Estimates, from a fitted model

Columns: ML-estimated formation energy [eV/atom]; ML-estimated atomic volume [Å³]; ML-estimated hardness [GPa]; ML-estimated thermal conductivity [W/(cm K)]
Sn2P6S11: -0.29 22.5 1.02 0.015
SnH₂: 0.20 16.87 1.37 0.074
LiNdCl4: -2.5 23.7 0.87 0.012
Ca6Ta2Pd2O15: -2.7 12.14 8.9 0.018
Ca₆GeC₂N₈: -1.0 14.80 5.4 0.036
CoAl₃: -0.40 14.29 6.9 0.09
sodium lutetium fluoride: -4.0 12.54 1.94 0.040
CsNiBSnF₁₀: -2.7 15.13 2.31 0.012
Mg₀.₉Ga₀.₁Br₂: -1.7 27.2 0.80 0.016
In₁₂Mo: -0.02 24.9 1.01 0.14
Al₁₁Mn: -0.11 16.19 3.31 0.30
Br₄O₂F₆: -0.72 18.17 1.06 0.012
InClO: -1.7 19.05 2.08 0.063
mercury(II) nitride (Ia3̄, No. 206): 0.46 18.22 1.57 0.024
NdNi₃P₉: -0.58 15.13 10.7 0.078
MoH₂O₄: -1.5 11.37 2.46 0.024